{"compound": "Sr2MgGe2O7 melilite", "system": "(201) surface", "method": "ML-r2SCAN", "ionization energy [eV]": 5.9}
{"compound": "monoclinic MgAsS4", "space_group": "P2_1/m", "system": "(100) surface", "method": "ML-r2SCAN+rVV10", "ionization energy [eV]": 6.0}
{"compound": "monoclinic Li5V3O8", "space_group": "C2/m", "system": "(120) surface", "method": "ML-r2SCAN+U+rVV10", "ionization energy [eV]": 3.5}
{"compound": "cubic rubidium germanium iodide", "system": "(211) surface", "method": "ML-r2SCAN", "ionization energy [eV]": 5.1}
{"compound": "orthorhombic SrBi2O4", "space_group": "Pna2_1", "system": "(110) surface", "method": "ML-r2SCAN", "ionization energy [eV]": 5.0}
{"compound": "orthorhombic K2TiSe3", "space_group": "Imm2", "system": "(112) surface", "method": "ML-r2SCAN", "ionization energy [eV]": 4.7}
{"compound": "monoclinic W3I7", "space_group": "P2_1/c", "system": "(10-1) surface", "method": "ML-r2SCAN+D4", "ionization energy [eV]": 5.9}
{"compound": "monoclinic Rb2Cu2ThSe4", "space_group": "C2/m", "system": "(31-1) surface", "method": "ML-r2SCAN+rVV10", "ionization energy [eV]": 4.0}
{"compound": "monoclinic MgCr2HfS6", "space_group": "C2/m", "system": "(100) surface", "method": "ML-r2SCAN", "ionization energy [eV]": 5.6}
{"compound": "triclinic C10H18CaO5", "space_group": "P-1", "system": "(01-1) surface", "method": "ML-r2SCAN+rVV10", "ionization energy [eV]": 5.6}
{"compound": "monoclinic ZrSnSe3", "space_group": "P2_1/c", "system": "(111) surface", "method": "ML-r2SCAN+rVV10", "ionization energy [eV]": 5.3}
{"compound": "NdHSiO3", "space_group": "P-62c", "system": "(10-10) surface", "method": "ML-r2SCAN", "remark": "4f levels left out", "ionization energy [eV]": 5.5}
{"compound": "cubic YSc3Se6", "space_group": "Ia-3", "system": "(111) surface", "method": "ML-PBEsol", "ionization energy [eV]": 5.7}
{"compound": "cubic Ca4SnAs4", "space_group": "P-43n", "system": "(110) surface", "method": "ML-r2SCAN+rVV10", "ionization energy [eV]": 3.6}
{"compound": "monoclinic AgAlTeSe", "space_group": "Cc", "system": "(111) surface", "method": "ML-r2SCAN", "ionization energy [eV]": 5.6}
{"compound": "rhombohedral Ra3Rh2O9", "space_group": "R-3c", "system": "(01-12) surface", "method": "ML-r2SCAN", "ionization energy [eV]": 5.1}
{"compound": "orthorhombic Rb2NaInP2", "space_group": "Ibam", "system": "(010) surface", "method": "ML-r2SCAN", "ionization energy [eV]": 1.9}
{"compound": "TlUWO6", "space_group": "Imma", "system": "(112) surface", "method": "ML-r2SCAN", "ionization energy [eV]": 5.1}
{"compound": "monoclinic TlTaO4", "space_group": "C2/c", "system": "(010) surface", "method": "ML-r2SCAN", "ionization energy [eV]": 7.5}
{"compound": "orthorhombic KCaVO4", "space_group": "Pnma", "system": "(201) surface", "method": "ML-r2SCAN", "ionization energy [eV]": 6.0}
{"compound": "rhombohedral Sc3O3N", "space_group": "R-3m", "system": "(01-12) surface", "method": "ML-r2SCAN", "ionization energy [eV]": 4.6}
{"compound": "monoclinic PdTa2O6", "space_group": "C2/c", "system": "(110) surface", "method": "ML-r2SCAN+U", "ionization energy [eV]": 6.5}
{"compound": "Mg2Ti2(TeO6)(GaO3)2", "space_group": "C2", "system": "(10-3) surface", "method": "ML-r2SCAN", "ionization energy [eV]": 7.1}
{"compound": "cubic ScGa3O6", "space_group": "Ia-3", "system": "(111) surface", "method": "ML-r2SCAN", "ionization energy [eV]": 6.9}
{"compound": "Sr2O3", "space_group": "R-3", "system": "(0001) surface", "method": "ML-r2SCAN+rVV10", "ionization energy [eV]": 3.9}
{"compound": "orthorhombic MgY2O4", "space_group": "Cmcm", "system": "(130) surface", "method": "ML-r2SCAN", "ionization energy [eV]": 4.8}
{"compound": "orthorhombic Na2AgPS4", "space_group": "Pmn2_1", "system": "(010) surface", "method": "ML-r2SCAN", "ionization energy [eV]": 5.2}
{"compound": "cubic Cr3In2O6", "space_group": "Pm-3", "system": "(111) surface", "method": "ML-r2SCAN", "ionization energy [eV]": 4.3}
{"compound": "Ca2FeTeO6", "space_group": "P-1", "system": "(1-10) surface", "method": "ML-r2SCAN+U+rVV10", "ionization energy [eV]": 3.9}
{"compound": "CaCr2O7", "space_group": "C2/c", "system": "(100) surface", "method": "ML-r2SCAN+U+rVV10", "ionization energy [eV]": 8.5}
{"compound": "orthorhombic La3AlTe6", "space_group": "Cmc2_1", "system": "(110) surface", "method": "ML-r2SCAN+rVV10", "ionization energy [eV]": 4.8}
{"compound": "VAlO4", "space_group": "I-4", "system": "(001) surface", "method": "ML-r2SCAN+rVV10", "ionization energy [eV]": 8.4}